Estimates, from a fitted model

compound | ML-estimated band gap [eV]
Rb$_3$N | 1.06
Cs$_{0.4}$Rb$_{3.6}$PbBr$_6$ | 3.73
LaBiTe3Se2O7 | 2.61
NiGe$_{0.85}$Si$_{0.15}$N$_2$ | 2.17
YRhI$_6$ | 1.62
Sr$_3$GeAu$_3$N$_3$O$_{17}$ | 2.88
CuIn$_{0.93}$Ga$_{0.07}$S$_2$ | 1.53
Rb$_3$Ag$_9$P$_4$S$_{15.04}$Se$_{0.96}$ | 2.57
P$_{0.9}$Bi$_{0.1}$Ga | 1.59
CsAg1.94K0.06TeS6 | 2.07
Ag$_3$Ga$_3$O$_8$Ti | 2.73
CsSbTe$_{0.8}$Se$_{1.2}$ | 0.96
Ba2As7F | 1.15
Tl$_2$GeSb$_2$S$_6$ | 1.82
SrAg$_2$GeSe$_4$ | 1.38
CeCuO$_3$ (Pnma, #62) | 1.78
La$_{1.2}$Tb$_{0.8}$ZrO$_5$ | 4.72
Li$_6$InSiAgSe$_7$ | 2.52
Ba$_{12}$Al$_5$P$_3$O$_{27}$ | 5.17
Cs$_2$Sn$_2$(ICl)$_3$ | 1.79
KCd2InSe4 | 2.08
CuIn$_2$S$_4$ | 1.09
PbBi$_{1.8}$In$_{0.2}$Te$_4$ | 0.26
CrTl2SnS4 | 1.06